# Predictions of a model fitted to DFT for known or invented materials (not calculations)

Compound & Space group & Method & Result \\
\hline
AlAs$_{1-x}$P$_x$ (x = 0.375)/In$_x$Al$_{1-x}$P (x = 0.5) on a (001) GaAs substrate & - & ML-HSE06 with spin–orbit coupling & predicted second layer's gap 2.21 eV \\
CaTh2Sc & P4/mmm & ML-r2SCAN & permittivity at 633 nm (ε2) 22.5 \\